None of the values below was calculated or measured; each is a machine-learned estimate of what the named method would yield. Some random noise has been added.

Estimated interfacial segregation energy for the Au_i defect at the interface of Ge (111) with an overlayer of BaSi (remark: an idealized interface) (ML-predicted DFT-r2SCAN): about -2.9 eV.
According to ML-predicted DFT-HSE06, the binding energy (positive if they attract) (between neutral defects) for the gold-gold pair (Au_i–Au_i) in 3C-silicon carbide equals 1.62 eV.
The ML-predicted DFT-HSE06 capture energy (drop in energy on adding one neutral interstitial to the neutral cluster) for interstitial copper bound to the vacancy-centred In2V cluster in Si is about 2.23 eV.
In ML-predicted DFT-HSE06, the binding energy Eb (energy cost of separating the pair) for neutral defects associated with the C–Cr complex (C(i)–Cr(i)) in gallium(III) phosphide (GaP) is about 3.1 eV.
This section concerns interstitial Co next to interstitial Ru in zinc-blende CdTe (F-43m), whose binding energy (positive if they attract) (between neutral defects) in ML-predicted DFT-HSE06 is 2.1 eV.
For reference, the ML-predicted DFT-HSE06 binding energy (positive if they attract) (between neutral defects) for Li_Ge-F_i in α-germanium is about 1.89 eV.
We consider the Sn (100)/β-gallia-type Al₂O₃ (100) junction incorporating 9.2e14 atoms/cm² of hydrogen (remark: this method failed a lab check: a work of adhesion's change between two substrates), for which the ML-predicted r2SCAN+rVV10 separation energy per unit area (after relaxation, impurity kept on the side that minimizes the energy) is 0.4 J/m².
For an overlayer of Pt (001) on WO₃ (010) with manganese at 0.50 monolayer coverage at the buried interface (remark: not checked against measurements), ML-predicted DFT-r2SCAN gives the relaxed separation energy per unit area as 1.4 J/m².
For interstitial Co next to interstitial Ru in diamond-cubic Ge (Fd-3m), the binding energy of the complex (> 0 is attractive) for neutral pair from neutral constituents at the ML-predicted DFT-HSE06 level of theory is 0.8 eV.
In ML-predicted DFT-HSE06, the pairing energy (neutral pair from neutral constituents, > 0 is attractive) associated with interstitial N next to interstitial Zn in zinc-blende SiGe (F-43m, an ordered alloy) is 2.19 eV.
If ML-predicted DFT-HSE06 is used for the Co_Ge–La_Si complex in zinc-blende GeSi (F4̄3m, #216, ordered alloy), the resulting binding energy (positive if they attract) (between neutral defects) is 1.8 eV.
For the Sn_Si substitutional defect placed at the amorphous Zr₀.₆Tm₀.₄O₁.₅₄N₀.₁₇-on-Si (001) interface (remark: an idealized interface; a learned potential made the glass), the ML-predicted DFT-r2SCAN segregation energy (negative when the best interface site is more stable than a site inside the semiconductor) is -0.2 eV.
For a vacancy of Ga next to Cr on Ga's site in β-Ga2O3 (C2/m), the ML-predicted DFT-HSE06 pairing energy (neutral defects, energy released on pairing) is 3.2 eV.
If ML-predicted DFT-HSE06 is used for interstitial chromium added to a dopant-vacancy complex of composition Ga2V in diamond-cubic Ge (Fd-3m), the resulting capture energy (drop in energy on adding one neutral interstitial to the neutral cluster) is about 2.5 eV.
